Estimates only: a machine-learned model predicted what each named method would give, and no value below is a calculation or measurement. Some random noise has been added.

Density functional theory with ML-r2SCAN puts the work of separation for an interface holding 4.4 atoms/nm² of N between RuAl(110) and HfO2(210) (polar orthorhombic hafnia structure) (remark: not checked against measurements) at about 1.2 J/m2.
The value we adopt for the ML-r2SCAN+rVV10 work of separation of a layer of Ru(0001) on a substrate of fluorite-type SrF2(111) with 1.0e15 F atoms per square centimetre sandwiched between them (remark: this method failed a lab check: a work of adhesion's change between two substrates) is 0.6 J/m2.
Estimated relaxed film-substrate work of separation for Al(001) in contact with Al2O3(0001) (corundum structure) across an interface containing C at a dose of 9.2e14 cm^-2 (remark: this method failed a lab check: a work of adhesion's change between two substrates) (ML-r2SCAN+rVV10): 0.6 J/m².
The ML-r2SCAN+rVV10 functional places the impurity-modified work of separation for a layer of Hf(0001) on a substrate of Mo-ended Mo3Si(110) (A15 structure) with 1.3e15 atoms/cm² of N sandwiched between them (remark: this method has passed no lab check, and failed one on pairs that react) at 3.4 J/m².
What does ML-r2SCAN give for the relaxed work of separation (cost per unit area of detaching the film, with the impurity on the more favourable face) of the Ag(111)/TaN-ended ε-Fe2N-type Ta2N(11-21) interface after the addition of C at 2/3 monolayer coverage (remark: not checked against measurements)? about 0.63 J/m2.
For the Au(111)/Re-ended ReB2(0001) (rhenium diboride structure) boundary decorated with 11.8 F atoms per square nanometre (remark: not checked against measurements), the relaxed separation work (lower of the values for leaving the impurity on the film or on the substrate) at the ML-r2SCAN level of theory is 0.2 J/m².
